# Approximate values from a learned model for known or invented materials

triclinic Ge₁₅H₁₇ClO₄ (#2) / ML-r2SCAN with spin–orbit coupling / linear spin-splitting coefficient of the conduction band: 0.0000 eV Å